Estimates from a network trained on simulations for known or invented materials (not simulated directly)

compound  space group  functional  imaginary part of the interband dielectric function at 1.5 eV
In₇GeBi₆Pb₂  P4mm, #99  ML-r2SCAN+rVV10  42.2
Co₂Au₂Rh  C2/m, #12  ML-r2SCAN meta-GGA  32.2
CaIn2Si2Ir7  P-43n  ML-r2SCAN meta-GGA  25.4
Co₂GeP  P2₁/c, #14  ML-r2SCAN meta-GGA  25.0
Ba₃LaIn₄  P4/mmm, #123  ML-r2SCAN meta-GGA  20.9
Ni₃ScTe  P2₁/m, #11  ML-r2SCAN+rVV10  22.8
Zr₂Sn₃Bi₁₂Sb₃Te₈  P4mm, #99  ML-r2SCAN+rVV10  36.0
Sc8CTe3Si3  R-3m  ML-r2SCAN meta-GGA  14.2
TiNbSi2  Fm-3m  ML-r2SCAN meta-GGA  18.1
Zr₄MoMg₃  P4/mmm, #123  ML-r2SCAN meta-GGA  27.7
LaAsTe  P4/nmm, #129  ML-r2SCAN meta-GGA  4.12
HfZrMn₄Co₉Pt  P6̄m2, #187  ML-r2SCAN meta-GGA  31.6
MnFeSiNi₁₇Pt₂  Pm, #6  ML-r2SCAN meta-GGA  33.2
HfAu₄Al₃  R3̄m, #166  ML-r2SCAN meta-GGA  34.2
Ca8LaCo6  R-3  ML-r2SCAN meta-GGA  18.3
Ta2NbRh  Ama2  ML-r2SCAN meta-GGA  46.7